Calculated results with some random noise added

wurtzite gallium mononitride [#186], nearest-neighbor Mg(Ga)–As(N) pair / approximate DFT-HSE06 (remark: As_N–Mg_Ga can rearrange into a lower defect) / binding energy (positive if they attract) (Fermi level at mid-gap) -0.35 eV
HfZrO4 [Pc], La on Zr's site next to W on Hf's site, an ordered alloy / approximate DFT-HSE06 / binding energy (positive if they attract) (La_Zr(-1) + W_Hf(-1) → La_Zr–W_Hf(-2)) 0.04 eV
wurtzite zinc monoxide, nearest-neighbor H(i)–Na(Zn) pair / approximate DFT-HSE06 (remark: a level of Na_Zn may be missing) / binding energy (positive if they attract) (between neutral defects) 3.32 eV
alpha-aluminium oxide [#167], nearest-neighbor O(i)–Ga(Al) pair / approximate DFT-HSE06 / binding energy (positive if they attract) (Ga_Al(0) + O_i(-2) → Ga_Al–O_i(-2)) 0.09 eV
m-zirconium oxide, nearest-neighbor Ta(Zr)–Al(Zr) pair / approximate DFT-HSE06 / binding energy (positive if they attract) (Al_Zr(-1) + Ta_Zr(0) → Al_Zr–Ta_Zr(-1)) -0.22 eV
zinc-blende SiGe [F-43m], Ga on Si's site next to P on Si's site, an ordered alloy / approximate DFT-HSE06 (remark: Ga_Si–P_Si(0) can rearrange into a lower defect; P_Si(+1) can rearrange into a lower defect) / binding energy (positive if they attract) (Ga_Si(-1) + P_Si(+1) → Ga_Si–P_Si(0)) -0.04 eV
monoclinic hafnium dioxide [#14], nearest-neighbor Li(i)–Sc(Hf) pair / approximate DFT-HSE06 / binding energy (positive if they attract) (between neutral defects) 5.26 eV
cubic scandium(III) oxide [#206], nearest-neighbor Zr(Sc)–Si(Sc) pair / approximate DFT-HSE06 / binding energy (positive if they attract) (Si_Sc(-1) + Zr_Sc(-1) → Si_Sc–Zr_Sc(-2)) -0.33 eV
zircon-type hafnium(IV) silicate, nearest-neighbor Si(Hf)–Si(Hf) pair / approximate DFT-HSE06 / binding energy (positive if they attract) (Si_Hf(-1) + Si_Hf(-1) → Si_Hf–Si_Hf(-2)) 3.23 eV
β-trisilicon tetranitride, nearest-neighbor V(N)–Si(N) pair / approximate DFT-HSE06 / binding energy (positive if they attract) (Si_N(+2) + v_N(+1) → Si_N–v_N(+3)) -0.25 eV
diamond-cubic Ge [Fd-3m], C on Ge's site next to In on Ge's site / approximate DFT-HSE06 / binding energy (positive if they attract) (Fermi level at the conduction band's bottom) 0.29 eV
cubic cadmium(II) telluride, nearest-neighbor H(i)–Ag(Cd) pair / approximate DFT-HSE06 / binding energy (positive if they attract) (between neutral defects) 1.74 eV
2H-WSe2 [P63/mmc], Cl on Se's site next to O on Se's site / approximate DFT-HSE06 / binding energy (positive if they attract) (Cl_Se(+1) + O_Se(0) → Cl_Se–O_Se(+1)) 0.2 eV
β-Ga2O3 [C2/m], Li on Ga's site next to S on O's site / approximate DFT-HSE06 / binding energy (positive if they attract) (Li_Ga(-2) + S_O(+2) → Li_Ga–S_O(0)) 2.36 eV
wurtzite aluminium nitride, nearest-neighbor Zn(Al)–Y(Al) pair / approximate DFT-HSE06 / binding energy (positive if they attract) (Y_Al(0) + Zn_Al(+1) → Y_Al–Zn_Al(+1)) 0.56 eV
quartz (silicon(IV) oxide) [#154], nearest-neighbor Mg(Si)–Al(Si) pair / approximate DFT-HSE06 / binding energy (positive if they attract) (Al_Si(-1) + Mg_Si(-1) → Al_Si–Mg_Si(-2)) -0.04 eV
4H-carborundum, F interstitial complexed with vanadium replacing Si / approximate DFT-HSE06 / binding energy (positive if they attract) (vanadium_Si(0) + F_i(+1) → vanadium_Si–F_i(+1)) 1.4 eV
cubic yttrium(III) oxide, nearest-neighbor Zr(Y)–Hf(Y) pair / approximate DFT-HSE06 / binding energy (positive if they attract) (Hf_Y(+1) + Zr_Y(+1) → Hf_Y–Zr_Y(+2)) 0.06 eV
CaF2 [Fm-3m], Na on Ca's site next to Y on Ca's site / approximate DFT-HSE06 / binding energy (positive if they attract) (Fermi level at mid-gap) 0.57 eV
argutite (germanium oxide), nearest-neighbor As(Ge)–As(Ge) pair / approximate DFT-HSE06 / binding energy (positive if they attract) (As_Ge(+1) + As_Ge(+1) → As_Ge–As_Ge(+2)) -0.34 eV
c-boron nitride, nearest-neighbor H(i)–Si(B) pair / approximate DFT-HSE06 / binding energy (positive if they attract) (between neutral defects) 3.84 eV
rutile SnO2 [P42/mnm], Al on Sn's site next to In on Sn's site / approximate DFT-HSE06 / binding energy (positive if they attract) (Al_Sn(-1) + In_Sn(-1) → Al_Sn–In_Sn(-2)) -0.48 eV